Machine-learning estimates, not calculations

formula & theory & remark & result \\
\hline
SrPd$_2$ (111)/NbTe$_4$ (111) interface & estimated r2SCAN+rVV10 & - & work of separation (WoS) 1.9 J m-2 \\
BeO (10$\bar{1}$0)/CdP$_2$ (100) interface & estimated r2SCAN+rVV10 & - & work of separation (WoS) 0.46 J m-2 \\
Ccce AuSn4(010) on P6/mmm MgB2(10-11) & estimated r2SCAN+rVV10 & - & work of separation (WoS) 1.61 J m-2 \\
ZnGa$_2$O$_4$ (110)/BaMgF$_4$ (010) interface & estimated r2SCAN+rVV10 & - & work of separation (WoS) 0.82 J m-2 \\
InP (110)/cubic C (110) interface & estimated r2SCAN+rVV10 & - & work of separation (WoS) 1.86 J m-2 \\
WN (0001)/WC (10$\bar{1}$1) interface & estimated r2SCAN+rVV10 & - & work of separation (WoS) 6.11 J m-2 \\
TbMg (110)/LaZn (110) interface & estimated r2SCAN+rVV10 & - & work of separation (WoS) 2.01 J m-2 \\
RbPrSe$_2$ (0001)/Tm$_2$O$_2$S (0001) interface & estimated r2SCAN+rVV10 & - & work of separation (WoS) 0.32 J m-2 \\
Hf (0001) on RhSi (001) & estimated r2SCAN+rVV10 & this method has passed no lab check, and failed one on pairs that react & interfacial cleavage energy 4.03 J m-2 \\
Pt (110)/Au (100) interface & estimated r2SCAN+rVV10 & - & work of separation (WoS) 2.98 J m-2 \\
ZrTe (10$\bar{1}$0)/Cu$_3$Au (110) interface & estimated r2SCAN+rVV10 & - & work of separation (WoS) 1.23 J m-2 \\
VFeSb (100)/LiAlSi (100) interface & estimated r2SCAN+rVV10 & - & work of separation (WoS) 3.1 J m-2 \\
Pm-3m SrHg(111) on Im-3m V(110) & estimated r2SCAN+rVV10 & - & work of separation (WoS) 2.14 J m-2 \\
BaAg$_5$ (0001)/Bi$_2$Te$_3$ (0001) interface & estimated r2SCAN+rVV10 & this method failed a lab check: work of separation & work of separation (WoS) 0.81 J m-2 \\
Nd$_2$O$_3$ (01$\bar{1}$1)/ScTaO$_4$ (010) interface & estimated r2SCAN+rVV10 & - & work of separation (WoS) 1.37 J m-2 \\
Im-3m Ta(110) on P63/mmc ZrNi3(0001) & estimated r2SCAN+rVV10 & - & work of separation (WoS) 4.5 J m-2 \\
Zr$_3$GeO$_8$ (001)/Ba$_2$OTe (001) interface & estimated r2SCAN+rVV10 & - & work of separation (WoS) 0.67 J m-2 \\
Os (0001)/MgB$_9$N (0001) interface & estimated r2SCAN+rVV10 & this method failed a lab check: work of separation & work of separation (WoS) 5.09 J m-2 \\
FeNi$_3$ (110)/tetragonal GeO$_2$ (110) interface & estimated r2SCAN+rVV10 & this method failed a lab check: work of separation & work of separation (WoS) 1.53 J m-2 \\
YSe (100)/MoB$_2$ (10$\bar{1}$1) interface & estimated r2SCAN+rVV10 & - & work of separation (WoS) 2.45 J m-2 \\
IrO$_2$ (100)/cubic ZnS (111)B interface & estimated r2SCAN+rVV10 & this method failed a lab check: work of separation & work of separation (WoS) 0.69 J m-2 \\
BaMoO$_3$ (100)/Hf (10$\bar{1}$1) interface & estimated r2SCAN+rVV10 & - & work of separation (WoS) 3.68 J m-2 \\
NiPS$_3$ (001)/OsP$_2$ (001) interface & estimated r2SCAN+rVV10 & - & work of separation (WoS) 0.87 J m-2 \\
Ag (100)/KNbO$_3$ (100) interface & estimated r2SCAN+rVV10 & this method failed a lab check: work of separation & work of separation (WoS) 0.37 J m-2 \\
HfSi$_2$ (010)/Nb$_6$C$_5$ (021) interface & estimated r2SCAN+rVV10 & - & work of separation (WoS) 3.16 J m-2 \\
Fm-3m Au(111) on Cmce LaOS(110) & estimated r2SCAN+rVV10 & this method failed a lab check: work of separation & work of separation (WoS) 0.82 J m-2 \\
Cu (111) on TiSi (110) & estimated r2SCAN+rVV10 & this method has passed no lab check, and failed one on pairs that react & interfacial cleavage energy 2.71 J m-2 \\
Ru(0001) on YF3(111) (β-YF3 structure) & estimated r2SCAN+rVV10 & this method failed a lab check: a work of adhesion's change between two substrates & interfacial cleavage energy 0.71 J m-2 \\
P63/mmc Hf(0001) on P63/m Ba4Ta2O9(0001) & estimated r2SCAN+rVV10 & this method failed a lab check: work of separation & work of separation (WoS) 1.27 J m-2 \\
Pnma PtSi(011) on Pm-3m NiAl(111) & estimated r2SCAN+rVV10 & - & work of separation (WoS) 3.19 J m-2 \\
Fe (110)/hexagonal NbN (10$\bar{1}$0) interface & estimated r2SCAN+rVV10 & - & work of separation (WoS) 3.34 J m-2 \\
RbH (110)/NaBr (100) interface & estimated r2SCAN+rVV10 & - & work of separation (WoS) 0.36 J m-2 \\